Estimates, from a fitted model

Columns: ML-estimated static dielectric constant; ML-estimated melting temperature T_m [kelvin]
Ba2ZnTeO6 is 16 1800
NdBiTe3 is 56 1300
Nb3I7 (Cmce, #64) is 9 1000
PrFO is 14 2300
Ga2Sb2PbO10 is 14 1500
CuMo2.38W0.62O10 is 14 1200
Li3SbIn0.0472B0.0118O4.089 is 11 1500
LiSmSiS4 is 12 1300
NdTaSnO6 is 22 2100
BaYb2O4 (Pnma, #62) is 20 2400
Ca2NiMoO6 is 19 1900
BiI0.87Cl0.13O is 39 900
Sr2CaGa4Ge6O21 is 11 1600
SrY2SnO5 is 21 1900
Sr1.6Ba0.4Sc2B4O11 is 11 1700
Ba2LuNbO6 is 38 2800